Machine-learning estimates, not calculations

Sc$_3$InN (100) on top of CdP$_2$ (010); ML-r2SCAN+rVV10 (remark: this method failed a lab check: work of separation); W$_{sep}$: 1.8 J/m²
Ta$_5$Si$_3$ (110) on top of SrAg$_5$ (11-21); ML-r2SCAN+rVV10; W$_{sep}$: 2.6 J/m²
Ta$_2$C (0001) on top of Li$_2$S (111); ML-r2SCAN+rVV10 (remark: this method failed a lab check: work of separation); W$_{sep}$: 1 J/m²
Pm-3m HfIr3(111) on Pm-3m PrMg(111); ML-r2SCAN+rVV10; W$_{sep}$: 3.8 J/m²
Pt$_3$Ge (101) on top of LaPt$_2$ (111); ML-r2SCAN+rVV10; W$_{sep}$: 3.7 J/m²
IrF$_3$ (10-14) on top of K$_2$SnCl$_6$ (110); ML-r2SCAN+rVV10; W$_{sep}$: 1.2 J/m²
Fd-3m ZrW2(110) on Pnnm CaBr2(110); ML-r2SCAN+rVV10 (remark: this method failed a lab check: work of separation); W$_{sep}$: 0.9 J/m²
AuSn (10-11) on top of TeO$_3$ (12-32); ML-r2SCAN+rVV10 (remark: this method failed a lab check: work of separation); W$_{sep}$: 2.4 J/m²